Within ML-HSE06 + spin-orbit coupling, the Sn₀.₀₉₃₇₅Si₀.₉₀₆₂₅/Sn₀.₁₂₅Si₀.₈₇₅ heterojunction grown on Si₀.₂₅Ge₀.₇₅(110) (remark: this method failed a lab check) is found to have an electron barrier from the first layer into the second of -0.01 eV.

a cubic Ac(111) contact on tetragonal AgAlTe₂(101), lattice match 2 was studied in ML-r2SCAN+rVV10 with HSE06 band edges (remark: this method failed a lab check), where its electron barrier equals 0.59 eV.